Machine-learning estimates, not calculations

trigonal IrGe4(0001) on a hexagonal magnesium(10-11) substrate was studied in surrogate r2SCAN+rVV10, where its ideal work of separation equals 2.14 J/m². Within surrogate r2SCAN+rVV10, orthorhombic lanthanum borate (011) on an orthorhombic calcium orthostannate (010) substrate is found to have an ideal work of separation of 1.8 J/m². Within surrogate r2SCAN+rVV10, tetragonal molybdenum dioxide (001) on an orthorhombic BaPd(010) substrate is found to have an ideal work of separation of 1.28 J/m². Fd-3m Pd13Te3(100) on Fm-3m HoS(100) was studied in surrogate r2SCAN+rVV10, where its ideal work of separation equals 2.19 J/m². Within surrogate r2SCAN+rVV10, rhombohedral sodium bismuthate (0001) on a cubic zinc sulfide (110) substrate is found to have an ideal work of separation of 0.26 J/m². P6/mmm YB2(11-20) on P63/mmc NiSb(0001) was studied in surrogate r2SCAN+rVV10, where its ideal work of separation equals 3.43 J/m². Within surrogate r2SCAN+rVV10, hexagonal hafnium(10-11) on a cubic aluminum arsenide (100) substrate (remark: this method failed a lab check: work of separation) is found to have an ideal work of separation of 2.78 J/m². I4/mmm NbGa3(112) on Pcca BiGaO3(001) was studied in surrogate r2SCAN+rVV10 (remark: this method failed a lab check: work of separation), where its ideal work of separation equals 1.35 J/m². cubic V3Sn(100) on a tetragonal NbPd3(101) substrate was studied in surrogate r2SCAN+rVV10, where its ideal work of separation equals 4.34 J/m². Within surrogate r2SCAN+rVV10, monoclinic Ni3Sn4(20-1) on a cubic silver bromide (110) substrate (remark: this method failed a lab check: work of separation) is found to have an ideal work of separation of 1.11 J/m². Within surrogate r2SCAN+rVV10, R-3m KTbS2(0001) on Fm-3m Cs2PbCl6(111) is found to have an ideal work of separation of 0.33 J/m². Fm-3m Co(110) on R-3c Ni3C(10-14) was studied in surrogate r2SCAN+rVV10, where its ideal work of separation equals 4.04 J/m².